BaSrNiAs4 in P2/m, No. 10 / ML-r2SCAN+rVV10 / incompressibility 54 GPa
Zr7WO16 in C2/m, No. 12 / ML-r2SCAN / incompressibility 218 GPa
Ra2MnH6 in Fm-3m / ML-r2SCAN / incompressibility 33 GPa
Er4GeTe3 in Pm-3m / ML-r2SCAN / incompressibility 70 GPa
Ti6Sb2S in Pm, No. 6 / ML-r2SCAN / incompressibility 126 GPa
Mg2Al2Ti5O15 in C2/m, No. 12 / ML-r2SCAN / incompressibility 178 GPa
K8Ba7Cu8O15 in Pm, No. 6 / ML-r2SCAN+U / incompressibility 48 GPa
triclinic Ca2P2O7·2H2O / ML-r2SCAN / incompressibility 59 GPa
Au5SnSb2 in P2_1/m, No. 11 / ML-PBEsol / incompressibility 92 GPa
Mg2Al2B7 in Pmmm, No. 47 / ML-r2SCAN / incompressibility 160 GPa
AgCu5Be7 in Imm2, No. 44 / ML-r2SCAN / incompressibility 146 GPa
Cs2SmScPo5N in P1 / ML-r2SCAN+rVV10 / incompressibility 21 GPa
PbAl2Te4 in C2/c / ML-r2SCAN+rVV10 / incompressibility 27 GPa
SrCa7Er8Te16 in R-3m, No. 166 / ML-r2SCAN+rVV10 / incompressibility 55 GPa
La3Ta9C3N2 in Fmmm, No. 69 / ML-LDA / incompressibility 178 GPa
Mn3ZnW2Se8 in P4/mmm / ML-r2SCAN / incompressibility 63 GPa